The (001) surface of TaZr₂N (space group Immm, No. 71) was studied in ML-r2SCAN, where its workfunction equals 3.06 eV.

Within ML-r2SCAN, LiLa₃O₅ (space group Pbcm, No. 57) is found to have a predicted bandgap of 3.87 eV.

Within ML-r²SCAN, quasi-harmonic to first order, Mo₂CuLuO₈ (space group P1̄, No. 2) is found to have an average linear CTE at 300 K (r2SCAN) of 7.1 ppm/K.

Within ML-r²SCAN with HSE06 band edges, Si on P's site in ZnP4 (space group P41212) (remark: further charges may be stable) is found to have a (−1/0) level relative to the valence band maximum of 0.02 eV.

Within ML-r2SCAN, the (111) surface of SnIn₆Mg (space group P4/mmm, No. 123) is found to have a workfunction of 3.94 eV.

a Fm3̄m Ag(111)/R3̄m NaYS₂(0001) stack, lattice match 2 was studied in ML-r²SCAN+rVV10 with HSE06 band edges (remark: this method failed a lab check), where its n-type SBH equals 2.21 eV.

Ga₄Ir₂RhBa (space group R3̄m, No. 166) was studied in ML-r2SCAN, where its shear modulus equals 50 GPa.

Within ML-r²SCAN with hybrid band edges, amorphous Tm0.8Y0.2O1.5 on monolayer WS2 (remark: a learned potential made the glass; this method failed a lab check; 4f levels left out) is found to have a CBM of the insulator relative to the semiconductor of 2.98 eV.

Si0.96875Ge0.03125/Si0.40625Ge0.59375 on ZnS0.4Te0.6(110) was studied in ML-HSE06 with spin–orbit coupling (remark: this method failed a lab check), where its CBM of the second layer relative to the first layer equals 0.25 eV.

Ba5Nd2InBi4 (space group P4mm) was studied in ML-r²SCAN+rVV10 (remark: 4f levels left out), where its predicted bandgap equals 0.00 eV.

The (0001) surface of CuMg₂Si (space group P6₃/mmc, No. 194) was studied in ML-LDA, where its workfunction equals 3.13 eV.

Within ML-HSE06, Bi₂Rb₂As₂O₁₁ (space group P2₁/c, No. 14) is found to have a predicted bandgap of 2.65 eV.